Machine-learning estimates, not calculations

We ran surrogate HSE06 on a Cu–K defect pair (Cu_{i}–K_{i}) in ferroelectric orthorhombic hafnia and found that its pair binding energy for Cu_{i}^{-} + K_{i}^{-} -> (Cu_{i}-K_{i})^{2-} (positive if bound) is 0.74 eV. When a F–Hf defect pair (F_{N}–Hf_{Ga}) in wurtzite gallium(III) nitride is calculated with ML-estimated HSE06, the pair binding energy for neutral pair from neutral constituents (positive if bound) is 0.52 eV. When B on C's site next to interstitial Cl in 4H-SiC in P63mc is calculated with ML-HSE06, the pair binding energy for B_{C}^{+} + Cl_{i}^{+} -> (B_{C}-Cl_{i})^{2+} (positive if bound) is 1.68 eV. When Al on Ti's site next to interstitial F in anatase TiO2 in I41/amd is calculated with ML-predicted HSE06, the pair binding energy for Al_{Ti}^{-} + F_{i}^{+} -> (Al_{Ti}-F_{i})^{0} (positive if bound) is 0.7 eV.